Within ML-DFT (r2SCAN), Hf3Mg on amorphous HfO2 (remark: a learned potential made the glass) is found to have an unrelaxed W_sep of 2.90 J m⁻².
Within ML-DFT (r2SCAN), IrRh on amorphous HfO2 (remark: a learned potential made the glass) is found to have an unrelaxed W_sep of 1.77 J m⁻².
Within ML-DFT (r2SCAN), amorphous ZrO2 covered by La3Al (remark: a learned potential made the glass) is found to have an unrelaxed W_sep of 3.66 J m⁻².
Within ML-DFT (r2SCAN), amorphous Al2O3 covered by crystalline Mo3ZrN4 (remark: a learned potential made the glass) is found to have an unrelaxed W_sep of 1.65 J m⁻².
amorphous HfO2 covered by Rh3Mo was studied in ML-DFT (r2SCAN) (remark: a learned potential made the glass), where its unrelaxed W_sep equals 1.92 J m⁻².
Within ML-DFT (r2SCAN), amorphous HfO2 covered by largely disordered NbAl, interfacial oxygen 7 nm⁻² (remark: a learned potential made the glass) is found to have an unrelaxed W_sep of 2.92 J m⁻².
amorphous Al2O3 covered by crystalline ScMoN2 was studied in ML-DFT (r2SCAN) (remark: a learned potential made the glass), where its unrelaxed W_sep equals 1.46 J m⁻².
Within ML-DFT (r2SCAN), amorphous ZrO2 covered by Cu3Mo (remark: a learned potential made the glass) is found to have an unrelaxed W_sep of 1.38 J m⁻².
crystalline Al3Zr on amorphous Al2O3 with 7 O/nm² between them was studied in ML-DFT (r2SCAN) (remark: a learned potential made the glass), where its unrelaxed W_sep equals 2.32 J m⁻².
Within ML-DFT (r2SCAN), amorphous Al2O3 covered by crystalline Ru3Pt, interfacial oxygen 2 nm⁻² (remark: a learned potential made the glass) is found to have an unrelaxed W_sep of 1.37 J m⁻².
Within ML-DFT (r2SCAN), amorphous HfSiO4 covered by Co3Ru, interfacial oxygen 7 nm⁻² (remark: a learned potential made the glass) is found to have an unrelaxed W_sep of 1.31 J m⁻².
amorphous ZrO2 covered by crystalline Ta3Zr was studied in ML-DFT (r2SCAN) (remark: a learned potential made the glass), where its unrelaxed W_sep equals 3.75 J m⁻².
Ti3Co on amorphous ZrO2 was studied in ML-DFT (r2SCAN) (remark: a learned potential made the glass), where its unrelaxed W_sep equals 4.21 J m⁻².
amorphous HfO2 covered by crystalline WRuC2 was studied in ML-DFT (r2SCAN) (remark: a learned potential made the glass), where its unrelaxed W_sep equals 1.45 J m⁻².
Within ML-DFT (r2SCAN), Ta3Si on amorphous HfO2 (remark: a learned potential made the glass) is found to have an unrelaxed W_sep of 2.64 J m⁻².
Within ML-DFT (r2SCAN), amorphous ZrO2 covered by crystalline Mo3NbN4 (remark: a learned potential made the glass) is found to have an unrelaxed W_sep of 2.30 J m⁻².
amorphous ZrO2 covered by crystalline MoZr, interfacial oxygen 4.5 nm⁻² was studied in ML-DFT (r2SCAN) (remark: a learned potential made the glass), where its unrelaxed W_sep equals 3.79 J m⁻².
crystalline Re on amorphous HfSiO4 with 7 O/nm² between them was studied in ML-DFT (r2SCAN) (remark: a learned potential made the glass), where its unrelaxed W_sep equals 0.79 J m⁻².
WTa on amorphous ZrO2 was studied in ML-DFT (r2SCAN) (remark: a learned potential made the glass), where its unrelaxed W_sep equals 3.57 J m⁻².
amorphous ZrO2 covered by crystalline Hf3TaN4 was studied in ML-DFT (r2SCAN) (remark: a learned potential made the glass), where its unrelaxed W_sep equals 1.61 J m⁻².
amorphous HfSiO4 covered by MoW, interfacial oxygen 2 nm⁻² was studied in ML-DFT (r2SCAN) (remark: a learned potential made the glass), where its unrelaxed W_sep equals 1.66 J m⁻².
Within ML-DFT (r2SCAN), amorphous ZrO2 covered by Y, interfacial oxygen 4.5 nm⁻² (remark: a learned potential made the glass) is found to have an unrelaxed W_sep of 4.91 J m⁻².
amorphous HfSiO4 covered by crystalline Ta3HfN4, interfacial oxygen 2 nm⁻² was studied in ML-DFT (r2SCAN) (remark: a learned potential made the glass), where its unrelaxed W_sep equals 1.22 J m⁻².
Within ML-DFT (r2SCAN), amorphous Al2O3 covered by crystalline Pt3Tc (remark: a learned potential made the glass) is found to have an unrelaxed W_sep of 1.56 J m⁻².